AsNa2Rb in Fm-3m by ML-r2SCAN → ε_elec from r2SCAN 6.59
ordered Te0.75Se0.25AuN in P1 by ML-HSE06 → electronic part of the relative permittivity (εel) 9.3
NaO12P4Sm in P-1 by ML-r2SCAN → electronic part of the relative permittivity (εel) 2.60
Mn6GePo4 in P4/n by ML-r2SCAN → ε_elec from r2SCAN 10.8
La8As3PRh4O28 in C2/c by ML-r2SCAN → electronic part of the relative permittivity (εel) 5.31
CuK2O24Sn8Ta3 in P-1 by ML-HSE06 → electronic part of the relative permittivity (εel) 3.78
BaCuO2 in C2/m by ML-HSE06, on the structure from r2SCAN+U → electronic part of the relative permittivity (εel) 4.14
DyLiO12V4 in C2/c by ML-r2SCAN → electronic part of the relative permittivity (εel) 3.80
MgAlN3 in P-1 by ML-HSE06 → electronic part of the relative permittivity (εel) 4.19
Ca4La2O21Pb2Ta4 in C2 by ML-r2SCAN → ε_elec from r2SCAN 4.52
AsInO4 in I41md by ML-HSE06 → electronic part of the relative permittivity (εel) 4.11
As2KLaSe6 in P21/c by ML-r2SCAN → ε_elec from r2SCAN 6.73
As4Ca7P3Sb in R32 by ML-r2SCAN and r2SCAN+rVV10 → electronic part of the relative permittivity (εel) 9.8
Cl7CoMnRb3 in I4/mmm by ML-HSE06 → electronic part of the relative permittivity (εel) 2.86
SrAl3As3Se in Pmn21 by ML-HSEsol → electronic part of the relative permittivity (εel) 7.38
AlBa2Te5Y in I-42m by ML-r2SCAN and r2SCAN+rVV10 → electronic part of the relative permittivity (εel) 7.07